Surrogate-model predictions

With ML-estimated r2SCAN+rVV10, we obtain for P63/mmc Ru(10-10) on Pm-3m UO3(100) (remark: this method failed a lab check: work of separation) a work of separation per unit area of 1.82 J m⁻².
Calculations on P63/mmc Os(0001) on Fm-3m TiN(100) with ML-estimated r2SCAN+rVV10 yield a work of separation per unit area of 2.58 J m⁻².
With ML-estimated r2SCAN+rVV10, we obtain for a V2GaC(0001)/YPO4(110) stack (remark: this method failed a lab check: work of separation) a work of separation per unit area of 1.73 J m⁻².
With ML-estimated r2SCAN+rVV10, we obtain for a NbC(100)/Cu15Si4(100) stack a work of separation per unit area of 2.31 J m⁻².
Calculations on a NiAl(110)/Ca3Ti2O7(100) stack with ML-estimated r2SCAN+rVV10 (remark: this method failed a lab check: work of separation) yield a work of separation per unit area of 1.14 J m⁻².
Calculations on a Ta3B2(100)/BP(100) stack with ML-estimated r2SCAN+rVV10 (remark: this method failed a lab check: work of separation) yield a work of separation per unit area of 5.08 J m⁻².
With ML-estimated r2SCAN+rVV10, we obtain for a Rh(001) coating on rock salt-structured NbC(110) (remark: this method has passed no lab check, and failed one on pairs that react) an interface separation energy of 5.14 J m⁻².
Calculations on I4/mmm K2MgH4(001) on Fm-3m MgO(100) with ML-estimated r2SCAN+rVV10 yield a work of separation per unit area of 0.37 J m⁻².
With ML-estimated r2SCAN+rVV10, we obtain for a MgPd(100)/Zr3O(10-11) stack a work of separation per unit area of 3.72 J m⁻².
With ML-estimated r2SCAN+rVV10, we obtain for a Ni(110)/LuRh2(110) stack a work of separation per unit area of 3.92 J m⁻².
With ML-estimated r2SCAN+rVV10, we obtain for an As2Te3(001)/SrCaGe(001) stack a work of separation per unit area of 1.3 J m⁻².
With ML-estimated r2SCAN+rVV10, we obtain for a Ti3Al(20-21)/Li2S(110) stack (remark: this method failed a lab check: work of separation) a work of separation per unit area of 1.28 J m⁻².
With ML-estimated r2SCAN+rVV10, we obtain for a BaWO4(001)/ilmenite-type CaSnO3(10-14) stack a work of separation per unit area of 1.1 J m⁻².
With ML-estimated r2SCAN+rVV10, we obtain for a La(111) coating on Al-terminated aluminium diboride-structured AlB2(0001) (remark: this method has passed no lab check, and failed one on pairs that react) an interface separation energy of 2.43 J m⁻².
Calculations on a NiFe2O4(100) [spinel (110)]/Sc2O3(110) stack with ML-estimated r2SCAN+rVV10 yield a work of separation per unit area of 1.59 J m⁻².
With ML-estimated r2SCAN+rVV10, we obtain for Pbcn AlTaO4(010) on C2/c BiO2(001) a work of separation per unit area of 1.15 J m⁻².
Calculations on R32 Ni3S2(10-11) on I-42d MgGeP2(001) with ML-estimated r2SCAN+rVV10 (remark: this method failed a lab check: work of separation) yield a work of separation per unit area of 1.51 J m⁻².
With ML-estimated r2SCAN+rVV10, we obtain for P21/c SrNb2O6(010) on I-42d CuGaSe2(110) a work of separation per unit area of 0.53 J m⁻².
With ML-estimated r2SCAN+rVV10, we obtain for Pm-3m TlCl(100) on I41/a BaMoO4(112) a work of separation per unit area of 0.36 J m⁻².
With ML-estimated r2SCAN+rVV10, we obtain for a PtGe(001)/Pd4S(110) stack a work of separation per unit area of 3.15 J m⁻².
Calculations on Fd-3m SrPd2(110) on P4/mmm MnIr(112) with ML-estimated r2SCAN+rVV10 yield a work of separation per unit area of 3.52 J m⁻².
With ML-estimated r2SCAN+rVV10, we obtain for a Zr3AlN(001)/DyCl3(010) stack (remark: this method failed a lab check: work of separation) a work of separation per unit area of 1.39 J m⁻².
With ML-estimated r2SCAN+rVV10, we obtain for R-3m Bi(01-12) on Pnma CaZrO3(100) (remark: this method failed a lab check: work of separation) a work of separation per unit area of 0.46 J m⁻².
Calculations on Cu(001) on Ni2Si(101) (Co2Si structure) with ML-estimated r2SCAN+rVV10 (remark: this method has passed no lab check, and failed one on pairs that react) yield an interface separation energy of 3.42 J m⁻².